Machine-learning estimates, not calculations

Compound; Functional; Work of separation [J/m²]
P63/mmc V2GaC(0001) on Fd-3m YRh2(110); ML-estimated r2SCAN+rVV10; 4.6
film of Pmc2₁ AlInN₂(010) [wurtzite (10-10)] on Cmc2₁ Si₂N₂O(100); ML-estimated r2SCAN+rVV10; 2.6
film of I4/mmm TaNi₂(001) on Fm3̄m TiN(100); ML-estimated r2SCAN+rVV10; 3.6
film of Pm3̄m VTc(110) on Fm3̄m InTe(100); ML-estimated r2SCAN+rVV10; 2.3